Cu4CdCa2SrO8 (No. 2) | ML-HSE06 hybrid DFT | electronic permittivity: 4.81
RhCuSr2O5 (No. 36) | ML-HSE06 hybrid DFT | electronic permittivity: 6.60
HfCaN2 (No. 166) | ML-HSE06 hybrid DFT | electronic permittivity: 7.21
Gd2ClBr5 (No. 22) | ML-r2SCAN meta-GGA | electronic permittivity by r2SCAN: 3.48